Neural-network predictions for known or invented materials (not simulated directly)

Calculations on the (113) surface plane of InRu4Y2Te (space group P4/mmm) with ML-DFT (r2SCAN) yield a WF of 3.56 eV.
With ML-r2SCAN+rVV10, we obtain for K2MgPuSe4 (space group P3m1) a hole mass of 1.71 m_e.
Calculations on Mg2AlNpN4 (space group Pmn21) with ML-DFT (r2SCAN) yield an average electron effective mass of 5.0 m_e.
Calculations on RhAcSi3 (space group Cmmm) with ML-DFT (r2SCAN) yield a shear modulus of 60 GPa.